Estimates, from a fitted model

Columns: ML-estimated fundamental band gap [eV]; ML-estimated incompressibility [gigapascals]; ML-estimated mean atomic volume [Å³ per atom]
neodymium gadolinium aluminum sulfide (NdGd₄AlS₉) | 2.54, 76, 22.2
HgH4Br3N (P4/mmm) | 3.07, 15, 18.27
CaFPZn (P4/nmm, No. 129) | 2.21, 73, 16.78
cesium potassium neodymium chloride (Cs₂KNdCl₆) | 6.36, 18, 35.6
K9Bi13Te24 | 0.53, 28, 36.4
titanium copper tin sulfide (Ti₁.₀₆CuSn₀.₉₄S₄) | 0.55, 65, 19.50
NiCl₁.₈I₀.₂ | 2.99, 23, 21.6
BiN₄O₄RbSi₄ | 3.56, 90, 13.67